- Ga2Pd3Sn2 (#160): ML-DFT (r2SCAN) R at the reflectance dip 51.8 %
- Ta13TiTl6Te3S26 (#160): ML-DFT (r2SCAN) R at the reflectance dip 28.2 %
- La5Au (Cm): ML-DFT (r2SCAN) R at the reflectance dip 65.0 %
- ThIn3 (Fm-3m): ML-DFT (r2SCAN) R at the reflectance dip 61.1 %